Compound  Symmetry  System  Functional  Remark  Result
intermetallic Mg3NiRh2  Pnna, no. 52  -  ML-r²SCAN  -  shear modulus 54 GPa
Hf2ZrSi5O5  Pca21  -  ML-r²SCAN  -  plasma frequency 2.19 eV
AlAs/AlAs heterojunction, strained to InP (001)  -  -  ML-HSE06 with spin–orbit coupling  this method failed a lab check  electron barrier from the first layer into the second 0.00 eV
In0.5Ga0.5As/In0.4375Al0.5625As0.4375P0.5625 on InAs(001)  -  -  ML-HSE06 with spin–orbit coupling  this method failed a lab check  electron barrier from the first layer into the second 0.74 eV
Sc5AsPd4PtW9  C2/m, no. 12  -  ML-GGA-PBEsol  -  phonon-limited resistivity at 300 K 66 μΩ cm
Au7In3  P4/mmm  -  ML-r²SCAN  -  formation energy -0.12 eV per atom
Pnnm NiSb2(010) on Fm-3m SrO(100)  -  -  ML-r2SCAN+rVV10  this method failed a lab check  work of separation 0.47 J/m²
La2Ni3 on 3C-SiC(001)  -  -  ML-r²SCAN  -  interface energy 1.00 J/m²
magnesium tin selenide (Mg2Sn3Se8)  P2_13, no. 198  -  ML-r²SCAN  -  electronic permittivity by r2SCAN 7.83
RuPS  P2_1/c, no. 14  substitutional F on the S site (F_S)  ML-HSE  further charges may be stable  transition level above valence band (+1/0) 0.42 eV
MgPd4Pt  Cmmm  -  ML-r²SCAN  -  formation energy -0.35 eV per atom
amorphous Si94Y6 oxynitride with 8% N  -  -  an ML model of a learned potential  -  density 2.44 g/cm³
Ca0.5Pb0.5HfO3/SrZrO3 heterojunction, strained to Y0.5Bi0.5Al0.25Sc0.75O3 (001)  -  -  an ML model of a dielectric-dependent hybrid with spin–orbit coupling  this method failed a lab check  hole barrier from the first layer into the second 1.60 eV
ordered Mg0.2Zn0.8Te  I-4, no. 82  -  ML-r²SCAN  -  electronic permittivity by r2SCAN 7.11
intermetallic In2Co  Cmcm, no. 63  -  ML-r²SCAN  -  bulk modulus 76 GPa
bilayer YTe3  -  -  ML-r2SCAN+rVV10  this method failed a lab check  work of separation 0.380 J/m²